{"compound": "VSi₂/AlP (110) Schottky junction", "method": "ML-r²SCAN", "areal energy density of the interface [J m-2]": 1.82}
{"compound": "PdGa₅/AlN (0001) Schottky junction", "method": "ML-r²SCAN", "areal energy density of the interface [J m-2]": 1.47}
{"compound": "VIr/InAlAs₂ (110) Schottky junction", "method": "ML-r²SCAN", "areal energy density of the interface [J m-2]": 1.13}
{"compound": "Cr3Si on AlSb(001)", "method": "ML-r²SCAN", "areal energy density of the interface [J m-2]": 2.05}